Typical value at room temperature, ML-estimated volume per atom of Nd3GeS6Br: 23.4 Å³